1L-SnSe2/ZrC(100) interface / ML-r2SCAN+rVV10 / unrelaxed work of adhesion 0.9 J m⁻²
Y2Lu2Mg2TiSnO12 in #2, point defect P_O, growth conditions most conducive to defect formation / ML-r2SCAN with HSE06 band edges (remark: further charges may be stable) / defect formation energy at mid-gap 4.8 eV
non-crystalline 77.3SiO2–11.7B2O3–11P2O5 (mol%) / ML-r2SCAN+rVV10 (remark: a learned potential made the glass) / E_form -2.7 eV per atom
amorphous Sb54La23Al23 oxynitride with 40% N / an ML model of a learned potential / ρ 5.2 g/cc